At the ML-r²SCAN+rVV10 level, the 1L-α-In$_2$Se$_3$ (tetrahedral In down)/Bi(0001) interface shows an unrelaxed separation energy per unit area of 0.24 J m⁻².
At the ML-r²SCAN+rVV10 level, the 1L-WSSe (S side down)/NbSe$_2$ interface shows an unrelaxed separation energy per unit area of 0.30 J m⁻².
At the ML-r²SCAN+rVV10 level, monolayer ZrS3 on Pt(100) shows an unrelaxed separation energy per unit area of 2.35 J m⁻².
According to ML-r²SCAN+rVV10, monolayer h-BN on VS2 has an unrelaxed separation energy per unit area of 0.30 J m⁻².